Task: estimate the ML-r2SCAN+rVV10 with HSE06 band edges result for the rhombohedral AgInO2(01-12)/spinel MgSc2S4(110) heterointerface.
Answer: valence-band offset (AgInO2 minus MgSc2S4) -0.05 eV

Task: estimate the ML-r2SCAN+rVV10 with HSE06 band edges result for Fm-3m KF(100) on I4/mmm K2MgH4(001).
Answer: valence-band offset (KF minus K2MgH4) -3.98 eV

Task: estimate the ML-r2SCAN+rVV10 with HSE06 band edges result for the monoclinic AlNbO4(001)/orthorhombic SrCO3(100) heterointerface.
Answer: valence-band offset (AlNbO4 minus SrCO3) -0.43 eV

Q: What does ML-r2SCAN+rVV10 with HSE06 band edges give for P21/c Ba2Bi2O5(100) on C2/c CaAl4O7(110)?
A: The valence-band offset (Ba2Bi2O5 minus CaAl4O7) is 1.58 eV.

Task: estimate the ML-r2SCAN+rVV10 with HSE06 band edges result for the cubic AgCl(110)/orthorhombic BaTiO3(100) heterointerface.
Answer: valence-band offset (AgCl minus BaTiO3) 1.39 eV

Q: What does ML-r2SCAN+rVV10 with HSE06 band edges give for the ferroelectric orthorhombic ZrO2(100)/kesterite Cu2ZnSnS4(001) heterointerface, lattice match 2?
A: The valence-band offset (ZrO2 minus Cu2ZnSnS4) is -3.15 eV.

Task: estimate the ML-r2SCAN+rVV10 with HSE06 band edges result for the α-Mg3Sb2(0001)/monoclinic Bi2Se3O10(110) heterointerface.
Answer: valence-band offset (Mg3Sb2 minus Bi2Se3O10) 4.14 eV

Task: estimate the ML-r2SCAN+rVV10 with HSE06 band edges result for the orthorhombic TaVO5(100)/trigonal CaMg2Bi2(01-11) heterointerface, lattice match 3.
Answer: valence-band offset (TaVO5 minus CaMg2Bi2) -3.98 eV

Task: estimate the ML-r2SCAN+rVV10 with HSE06 band edges result for the trigonal MgBr2(0001)/cubic Si(100) heterointerface, lattice match 3.
Answer: valence-band offset (MgBr2 minus Si) -2.95 eV

Task: estimate the ML-r2SCAN+rVV10 with HSE06 band edges result for the tetragonal ScPO4(110)/cubic BAs(110) heterointerface.
Answer: valence-band offset (ScPO4 minus BAs) -4.53 eV

Q: What does ML-r2SCAN+rVV10 with HSE06 band edges give for the trirutile MgSb2O6(100)/rhombohedral Al2O3(01-12) heterointerface?
A: The valence-band offset (MgSb2O6 minus Al2O3) is 0.29 eV.

Task: estimate the ML-r2SCAN+rVV10 with HSE06 band edges result for the cubic Na2S(111)/trigonal BaMg2Bi2(0001) heterointerface.
Answer: valence-band offset (Na2S minus BaMg2Bi2) -2.89 eV